Estimates only: a machine-learned model predicted what each named method would give, and no value below is a calculation or measurement. Some random noise has been added.

The estimated HSE06 data give the pairwise binding energy for zinc-blende GaP with the vanadium interstitial sitting right next to substitutional Be on the Ga site (remark: all defects neutral) as 2.4 eV.
Evaluating the pair dissociation energy (energy needed to split the neutral pair into isolated neutral defects) for SiGe with interstitial Ru sitting right next to one S atom in place of a host Ge atom with estimated HSE06 gives 1.60 eV.
Next is a layer of In(101) on a substrate of VC(110) (rock salt structure) with 8.3 atoms/nm² of Mg sandwiched between them (remark: not checked against measurements), where estimated r2SCAN puts the separation energy per unit area (after relaxation, impurity kept on the side that minimizes the energy) at 1.34 J/m².
Based on estimated r2SCAN+rVV10, the work of separation (relaxed separated slabs minus the joined interface, per unit area, with the impurity on its preferred side) for the Rh(001)-on-LaPO4(010) (monazite structure) interface carrying 7.0 S atoms per square nanometre (remark: this method failed a lab check: a work of adhesion's change between two substrates) is estimated at 0.57 J/m2.
According to estimated HSE06, the defect-pair binding energy (all species neutral, positive for attraction) for the Ru_i defect paired with one Cu atom in an interstitial position at nearest-neighbour distance in zinc-blende ZnTe equals about 0.6 eV.
